Sc3Si4Bi8B3C6 (space group P4/mmm) was studied in ML-r²SCAN, where its real part ε1 of the complex permittivity for 633 nm light equals 3.4.
Zr2Zn3 (space group Pnma) was studied in ML-r²SCAN, where its real part ε1 of the complex permittivity for 633 nm light equals 0.3.
Within ML-r²SCAN, ZrFe2P2 (space group I4/mmm) is found to have a real part ε1 of the complex permittivity for 633 nm light of 3.3.
Within ML-r²SCAN, Sr5Ta5Hf2 (space group C2/m) is found to have a real part ε1 of the complex permittivity for 633 nm light of -1.1.
RuIrP2 (space group P-6m2) was studied in ML-r²SCAN, where its real part ε1 of the complex permittivity for 633 nm light equals 11.0.
Ba4Ni3Sn (space group Imm2) was studied in ML-r²SCAN, where its real part ε1 of the complex permittivity for 633 nm light equals 0.6.
Within ML-r²SCAN, HfTi3Ni2 (space group P2) is found to have a real part ε1 of the complex permittivity for 633 nm light of -2.3.
N4Ni2Pt (space group R-3m) was studied in ML-r²SCAN, where its real part ε1 of the complex permittivity for 633 nm light equals -2.0.
Y2CoGa7 (space group P4mm) was studied in ML-r²SCAN, where its real part ε1 of the complex permittivity for 633 nm light equals 0.0.
Within ML-r²SCAN+rVV10, BaSr2Zn2Ru2 (space group R-3m) is found to have a real part ε1 of the complex permittivity for 633 nm light of -1.4.
Within ML-r²SCAN, Y3Rh9Bi3Al2 (space group P-62m) is found to have a real part ε1 of the complex permittivity for 633 nm light of -0.5.
Within ML-r²SCAN, LiHf2Ti2P (space group P4/mcc) is found to have a real part ε1 of the complex permittivity for 633 nm light of 0.0.
La2Mg6Ge3 (space group P-62m) was studied in ML-r²SCAN, where its real part ε1 of the complex permittivity for 633 nm light equals 6.1.
Within ML-r²SCAN+rVV10, Co4Sn3Sb3S (space group C2) is found to have a real part ε1 of the complex permittivity for 633 nm light of 15.2.
Within ML-r²SCAN, Ti2Zn4SnRu4 (space group Ibam) is found to have a real part ε1 of the complex permittivity for 633 nm light of 7.8.
CaCoSi (space group P4/nmm) was studied in ML-r²SCAN, where its real part ε1 of the complex permittivity for 633 nm light equals -1.7.